Machine-learning estimates, not calculations

monoclinic HfO2 in P21/c, vacancy of Hf next to interstitial Ni by estimated HSE06 (remark: shallow levels aren't counted) → transition level above valence band (-2/-3) 3.48 eV
4H-silicon carbide, defect pair of the Mn interstitial and As incorporated on the Si sublattice by ML-predicted HSE06 (remark: shallow levels aren't counted) → transition level above valence band (+3/+2) 0.44 eV